Ca4Cu3Al [Cm, monoclinic]
functional: ML-r²SCAN
plasma frequency: 3.57 eV